Estimates from a network trained on simulations for real and hypothetical materials

At the ML-r²SCAN+rVV10 level, Zn2Sn2GePb4Se9 (P1) shows an effective mass of a hole (m*h) of 0.53 m0.
According to ML-r²SCAN+rVV10, monoclinic Cs₂SnB₄S₉ (C2) has an effective mass of a hole (m*h) of 3.10 m0.
According to ML-r²SCAN+rVV10, Tl4I3F (Immm) has an effective mass of a hole (m*h) of 0.45 m0.
According to ML-r2SCAN meta-GGA, tetragonal K₂Mn₂OSe₂ (I4/mmm) has an effective mass of a hole (m*h) of 1.74 m0.
At the ML-r²SCAN+U level, orthorhombic TlCaVCl₆ (Pmn2₁) shows an effective mass of a hole (m*h) of 4.8 m0.
According to ML-r²SCAN+rVV10, monoclinic MnMo₂Se₄S₂ (Cc) has an effective mass of a hole (m*h) of 1.45 m0.
According to ML-r2SCAN meta-GGA, orthorhombic EuTm₂Sn₃F₂₁ (Cmme) has an effective mass of a hole (m*h) of 26.4 m0.
At the ML-r2SCAN meta-GGA level, monoclinic Bi₂Si₂O₇ (P2₁/c) shows an effective mass of a hole (m*h) of 1.80 m0.
At the ML-r²SCAN+U level, orthorhombic PuSO₄ (Pmn2₁) shows an effective mass of a hole (m*h) of 10.8 m0.
According to ML-r²SCAN+rVV10, triclinic C₈H₈INO₄S (P1̄) has an effective mass of a hole (m*h) of 6.3 m0.
According to ML-r²SCAN+rVV10, orthorhombic Ba₂InAsTe₅ (Cmc2₁) has an effective mass of a hole (m*h) of 0.68 m0.
According to ML-r²SCAN+rVV10, hexagonal Ca₃AlAs₃ (P6₃/m) has an effective mass of a hole (m*h) of 0.77 m0.
According to ML-r²SCAN+U, monoclinic LaY₁₅Mo₁₆O₄₈ (Cm) has an effective mass of a hole (m*h) of 8.0 m0.
At the ML-r2SCAN meta-GGA level, Mn(BF4)2 (P-4n2) shows an effective mass of a hole (m*h) of 30.9 m0.
According to ML-r²SCAN+U, SnV(PO4)2 (P21/m) has an effective mass of a hole (m*h) of 21.5 m0.
At the ML-r²SCAN+U level, Ba3VGe2S8 (P-3m1) shows an effective mass of a hole (m*h) of 4.2 m0.
At the ML-r2SCAN meta-GGA level, tetragonal Ba₂ZrO₄ (I4/mmm) shows an effective mass of a hole (m*h) of 2.03 m0.
At the ML-r2SCAN meta-GGA level, rhombohedral MgSc₂PtS₆ (R3) shows an effective mass of a hole (m*h) of 1.32 m0.
According to ML-r²SCAN+rVV10, orthorhombic LiHgI₃ (Cmc2₁) has an effective mass of a hole (m*h) of 1.37 m0.
At the ML-r2SCAN meta-GGA level, Rb2TeF6 (I41) shows an effective mass of a hole (m*h) of 10.3 m0.
According to ML-r2SCAN meta-GGA, FrRbTl2F4 (P2/m) has an effective mass of a hole (m*h) of 2.11 m0.
According to ML-r²SCAN+rVV10, C13H14N6Te3 (P-1) has an effective mass of a hole (m*h) of 2.63 m0.
At the ML-r2SCAN meta-GGA level, triclinic Rb₃Ca₄Mg₅H₂₁ (P1) shows an effective mass of a hole (m*h) of 1.85 m0.
According to ML-r²SCAN+rVV10, orthorhombic KCuBrCl (Cmcm) has an effective mass of a hole (m*h) of 2.52 m0.